hexagonal Zn7Ni3 in P63mc; ML-DFT (r2SCAN); minimum plasma frequency 4.6 eV
tetragonal TaZn3Fe2MoO10 in P42nm; ML-r²SCAN+U and HSE06; largest longitudinal component of the piezoelectric stress tensor in any direction 0.4 C/m²
triclinic ITa2F12 in P-1; ML-r²SCAN+rVV10; vibrational contribution to the free energy at 298 K 6 meV atom⁻¹
cubic Ca2Sc4Mn4Ag2Au3 in Fm-3m; ML-DFT (r2SCAN); figure of merit ρ0λ 22 ×10⁻¹⁶ Ω m²
SrScGa2Sn in I-4m2; ML-DFT (r2SCAN); density of states at the Fermi level 0.52 per eV per atom
MnBe2Ga2P4 in P-1; ML-r²SCAN+rVV10; saturation magnetization 0.00 T
BaMg4Be9GeS16 in P-1, Mn on Ba's site, in the growth that favours it most; ML-r²SCAN+rVV10 with HSE06 band edges (remark: further charges may be stable); formation energy E_f of the defect with charge 0 for a Fermi level at the top of the valence band 0.9 eV
monoclinic CuSb4 in P21/c; ML-r²SCAN+rVV10; average volume per atom 28 Å³ per atom